Estimates, from a fitted model

Columns: ML-estimated elastic constant c12 [GPa]; ML-estimated Debye characteristic temperature [kelvins]; ML-estimated formation energy [eV/atom]; ML-estimated nanoindentation hardness [HV]; ML-estimated volume per atom [Å³ per atom]
Ge2Sb2S5 = 16 233 -0.34 123 23.9
Cu0.8Au0.2 = 130 289 -0.05 356 12.85
Mn0.75Zn0.25O = 110 474 -1.97 549 11.32
Be2GeSe4 = 33 314 -0.68 415 20.6
Cs3Mn2In5O13 = 63 311 -1.89 631 15.50
Fe0.48Ni0.52 = 110 433 -0.06 159 11.44
Hf0.56Y0.44O1.909 = 100 507 -3.87 1306 12.77
V2H4C2O9 = 47 466 -1.67 487 9.69